Machine-learning estimates, not calculations

surrogate r2SCAN+rVV10 run on FeNi3(111) [Pm-3m]/Cu(100) [Fm-3m] interface finished: work of separation = 3.72 J/m²
surrogate r2SCAN+rVV10 run on P-6m2 WC(10-11) on Im-3m K(110) finished: work of separation = 0.95 J/m²
surrogate r2SCAN+rVV10 run on PrOI(001) [P4/nmm]/NaCl(100) [Fm-3m] interface finished: work of separation = 0.23 J/m²
surrogate r2SCAN+rVV10 run on CdS(110) [F-43m]/ZnAl2Te4(100) [I-4] interface finished: work of separation = 0.21 J/m²
surrogate r2SCAN+rVV10 run on CoSi2(111) [Fm-3m]/CaMg2As2(10-11) [P-3m1] interface (remark: this method failed a lab check: work of separation) finished: work of separation = 1.03 J/m²
surrogate r2SCAN+rVV10 run on Pm-3m LuPd(100) on Pcca BiGaO3(001) (remark: this method failed a lab check: work of separation) finished: work of separation = 2.75 J/m²
surrogate r2SCAN+rVV10 run on Nb3Au(100) [Pm-3n]/NdCd(110) [Pm-3m] interface finished: work of separation = 2.79 J/m²
surrogate r2SCAN+rVV10 run on PrH2(111) [Fm-3m]/GaAs(111)B [F-43m] interface (remark: this method failed a lab check: work of separation) finished: work of separation = 1.65 J/m²
surrogate r2SCAN+rVV10 run on Nb3Te(100) [Pm-3n]/LaNi2(100) [Fd-3m] interface finished: work of separation = 3.55 J/m²
surrogate r2SCAN+rVV10 run on Sn(110) [I4_1/amd]/PbTiO3(210) [P4mm] interface (remark: this method failed a lab check: work of separation) finished: work of separation = 0.87 J/m²
surrogate r2SCAN+rVV10 run on W(110) on MoB(112) (α-MoB structure) (remark: this method has passed no lab check, and failed one on pairs that react) finished: work of separation = 5.16 J/m²
surrogate r2SCAN+rVV10 run on Pbcn Mo2C(010) on Im-3m Nb(110) finished: work of separation = 4.89 J/m²